ML estimates (not calculations):

rhombohedral SrCaY2Al4 (R-3m) by ML-r2SCAN → ε2^inter(1 eV) 13
monoclinic ScSn11Si (C2/m) by ML-r2SCAN → ε2^inter(1 eV) 78
cubic IrZn7 (Fm-3m) by ML-r2SCAN → ε2^inter(1 eV) 29
cubic MnZn7 (Fm-3m) by ML-r2SCAN → ε2^inter(1 eV) 56
tetragonal Y2Rh3MgGe4 (P-4m2) by ML-r2SCAN → ε2^inter(1 eV) 33
hexagonal Sc6Rh5Al7 (P63/mcm) by ML-r2SCAN → ε2^inter(1 eV) 41
orthorhombic Nb14VGe (Cmmm) by ML-r2SCAN → ε2^inter(1 eV) 54
La2Ge3Si (Fmmm) by ML-r2SCAN → ε2^inter(1 eV) 41
orthorhombic TiNi2 (Pnma) by ML-r2SCAN → ε2^inter(1 eV) 40
Mg6Zr5SnGeAu (P-1) by ML-r2SCAN → ε2^inter(1 eV) 36
monoclinic Y4CoIn (C2/m) by ML-r2SCAN → ε2^inter(1 eV) 32
tetragonal Y2RhZnC (P4/mmm) by ML-r2SCAN → ε2^inter(1 eV) 19
orthorhombic Ta5W2C7 (Cmmm) by ML-r2SCAN → ε2^inter(1 eV) 32
tetragonal LaAu2GaGe (P4/nmm) by ML-r2SCAN → ε2^inter(1 eV) 22
monoclinic CaIrNb11 (Pm) by ML-r2SCAN → ε2^inter(1 eV) 56
monoclinic ZrSc6O2 (Cm) by ML-r2SCAN → ε2^inter(1 eV) 29